Learned estimates of DFT results for real and hypothetical materials (not simulated directly).

SiC [P63mc], N on Si's site by an ML model of the study of a defect (r²SCAN, against HSE06's band edges) (remark: further charges may be stable) → energy of formation of the defect with the Fermi energy at the gap centre, in the growth limit that favours it 7.13 eV
Zn2Si3O8 [P4332], V_O, at the allowed chemical potentials that minimize its formation energy by ML-r²SCAN with HSE06 band edges (remark: further charges may be stable) → defect formation energy at mid-gap 1.92 eV